Machine-learning estimates for known or invented materials (not first-principles results):

stibiocolumbite (NbO$_4$Sb), antimony-site tin (Sn$_{Sb}$), under the most favorable growth conditions for the defect by ML-r²SCAN with HSE06 band edges (remark: further charges may be stable) -> energy of defect formation with the Fermi level at the gap centre 0.84 eV
Sr5HfWO10 in C2/c, O vacancy, in the growth that favours it most by ML-r²SCAN with HSE06 band edges (remark: further charges may be stable) -> energy of defect formation with the Fermi level at the gap centre -1.05 eV
TbGeO3Cl in C2/m, Cl antisite on the Tb site, at the chemical potential limit most favorable to the defect by ML-r²SCAN with HSE06 band edges (remark: further charges may be stable) -> energy of defect formation with the Fermi level at the gap centre 4.09 eV
tetragonal ordered Mg$_{0.2}$Zn$_{0.8}$Se in I-4, No. 82, magnesium-site silver (Ag$_{Mg}$) by an ML model of the study of a defect (r²SCAN, against HSE06's band edges) (remark: further charges may be stable) -> defect formation enthalpy at mid-gap E$_F$ under the growth conditions most favourable to the defect 0.27 eV